Machine-learning estimates, not calculations

* film of CuAu(101) on rutile-type RuO₂(110): ML-r2SCAN+rVV10 (remark: this method has passed no lab check, and failed one on pairs that react) interfacial cleavage energy 1.52 J/m^2